Estimates, from a fitted model

# ML-estimated work function [electronvolts]; ML-estimated Debye temperature [K]; ML-estimated polycrystalline shear modulus [GPa]; ML-estimated polycrystalline bulk modulus [GPa]; ML-estimated heat conductivity [W m⁻¹ K⁻¹]
LiGaSiTe$_{4}$ = 5.00 180 13.4 25 1.8
Tl$_{6}$MnS$_{4}$ = 4.20 120 9.9 24 0.55
YAl3C3 = 3.13 750 127 160 12
CuSb(PSe3)2 = 5.22 180 12.8 30 1.5
GeP$_{2}$Se$_{6}$ = 5.15 160 9.0 17 1.6
GdGe0.14Co2.86 = 3.61 280 45.2 120 10
Ti$_{2}$Cu$_{3}$Bi$_{3}$P$_{6}$Se$_{24}$ = 5.44 180 14.1 33 1.0
PbBi$_{1.63}$Sb$_{0.37}$Te$_{4}$ = 5.11 160 19.8 39 0.9
SrP$_{6}$ = 4.25 290 20.1 33 2.8
LaB$_{5.81}$Ni$_{0.05}$ = 2.93 740 123 170 90
Ca$_{3}$SrO (Pm$\bar{3}$m) = 2.87 270 16.3 32 24
CH6NGeBr3 = 4.78 170 5.2 11 1.0
Na$_{3}$SiTe$_{4}$ = 4.74 150 6.8 19 0.78
La$_{0.09}$Sr$_{0.91}$B$_{6}$ = 2.96 800 114 160 20
NbN$_{0.1}$C$_{0.9}$ = 3.95 720 191 300 35